Estimates from a network trained on simulations for real and hypothetical materials (not first-principles results)

ML-HSE06 + SOC gives the Ga₀.₉₃₇₅In₀.₀₆₂₅Sb/Al₀.₇₅In₀.₂₅Sb heterojunction grown on GaSb(110) (remark: this method failed a lab check) a valence band offset of the first layer with respect to the second layer of 0.2 eV. ML-HSE06 + SOC gives the Mg₀.₆₈₇₅Zn₀.₃₁₂₅Te/magnesium telluride heterojunction grown on GaSb(001) (remark: this method failed a lab check) a valence band offset of the first layer with respect to the second layer of 0.2 eV. ML-HSE06 + SOC predicts that the Cd₀.₅₆₂₅Hg₀.₄₃₇₅Te/CdS₀.₁₂₅Se₀.₁₂₅Te₀.₇₅ heterojunction grown on CdTe(001) (remark: this method failed a lab check) has a valence band offset of the first layer with respect to the second layer of 0.3 eV. ML-HSE06 + SOC gives Si0.84375Ge0.0625Sn0.09375/Ge on GaAs(001) (remark: this method failed a lab check) a valence band offset of the first layer with respect to the second layer of -0.4 eV. ML-HSE06 + SOC gives the Al₀.₁₈₇₅Ga₀.₈₁₂₅As₀.₄₃₇₅P₀.₅₆₂₅/AlP₀.₃₁₂₅As₀.₆₈₇₅ heterojunction grown on GaAs(001) (remark: this method failed a lab check) a valence band offset of the first layer with respect to the second layer of 0.4 eV. ML-HSE06 + SOC gives the Cd₀.₈₁₂₅Zn₀.₁₈₇₅Se/AlP₀.₈₇₅As₀.₁₂₅ heterojunction grown on AlAs(001) (remark: this method failed a lab check) a valence band offset of the first layer with respect to the second layer of 0.0 eV. ML-HSE06 + SOC gives the In₀.₁₈₇₅Al₀.₀₆₂₅Ga₀.₇₅As/gallium arsenide heterojunction grown on InP(001) (remark: this method failed a lab check) a valence band offset of the first layer with respect to the second layer of -0.1 eV. ML-HSE06 + SOC gives the Mg₀.₂₅Cd₀.₇₅Se/Mg₀.₂₅Zn₀.₇₅Te heterojunction grown on ZnTe(001) (remark: this method failed a lab check) a valence band offset of the first layer with respect to the second layer of -0.9 eV. ML-HSE06 + SOC gives the Ge₀.₅Si₀.₅/Ge₀.₄₀₆₂₅Si₀.₅₉₃₇₅ heterojunction grown on Si(001) (remark: this method failed a lab check) a valence band offset of the first layer with respect to the second layer of 0.1 eV. ML-HSE06 + SOC predicts that In0.75Ga0.25As0.5Sb0.5/AlAs0.125Sb0.875 on In0.75Al0.25As(001) (remark: this method failed a lab check) has a valence band offset of the first layer with respect to the second layer of 0.3 eV. ML-HSE06 + SOC predicts that the Ga₀.₅Al₀.₅Sb/In₀.₃₇₅Ga₀.₆₂₅As₀.₃₁₂₅Sb₀.₆₈₇₅ heterojunction grown on InAs(001) (remark: this method failed a lab check) has a valence band offset of the first layer with respect to the second layer of -0.1 eV. ML-HSE06 + SOC gives the zinc telluride/Mg₀.₆₂₅Zn₀.₃₇₅Te heterojunction grown on MgS(001) (remark: this method failed a lab check) a valence band offset of the first layer with respect to the second layer of 0.4 eV. ML-HSE06 + SOC gives the aluminum antimonide/Ga₀.₅In₀.₅As heterojunction grown on InP(001) (remark: this method failed a lab check) a valence band offset of the first layer with respect to the second layer of 0.4 eV. ML-HSE06 + SOC predicts that GaP0.625Sb0.375/In0.3125Al0.6875P on In0.1875Al0.8125P(001) (remark: this method failed a lab check) has a valence band offset of the first layer with respect to the second layer of 1.3 eV. ML-HSE06 + SOC predicts that the GaP₀.₇₅As₀.₂₅/AlP₀.₃₇₅As₀.₆₂₅ heterojunction grown on GaAs(001) (remark: this method failed a lab check) has a valence band offset of the first layer with respect to the second layer of 0.5 eV. ML-HSE06 + SOC gives the AlSb₀.₃₁₂₅As₀.₆₈₇₅/Ga₀.₁₂₅Al₀.₈₇₅P heterojunction grown on AlP(001) (remark: this method failed a lab check) a valence band offset of the first layer with respect to the second layer of 1.3 eV.